Estimates for ideal, clean interfaces

trigonal GeO2(01-11) covered by tetragonal AgInSe2(110) by estimated r2SCAN+rVV10 => work of separation 1.19 J/m^2
face-centered cubic Pt(110) covered by cubic Mo3Si(110) by estimated r2SCAN+rVV10 => work of separation 6.28 J/m^2
hexagonal LiO(0001) covered by orthorhombic BiTi8O7(010) by estimated r2SCAN+rVV10 (remark: this method failed a lab check: work of separation) => work of separation 0.95 J/m^2
R-3c TeO3(01-12) on Pnma YAlO3(100) by estimated r2SCAN+rVV10 => work of separation 2.78 J/m^2
R-3m Ti8C5(0001) on Fm-3m CeO2(111) by estimated r2SCAN+rVV10 (remark: this method failed a lab check: work of separation) => work of separation 3.86 J/m^2
Pm-3m AuZn(100) on F-43m GaP(110) by estimated r2SCAN+rVV10 (remark: this method failed a lab check: work of separation) => work of separation 1.54 J/m^2
orthorhombic Cs2Se3(110) covered by cubic SrF2(111) by estimated r2SCAN+rVV10 => work of separation 0.23 J/m^2
orthorhombic Si2N2O(010) covered by orthorhombic V6Si5(110) by estimated r2SCAN+rVV10 (remark: this method failed a lab check: work of separation) => work of separation 2.22 J/m^2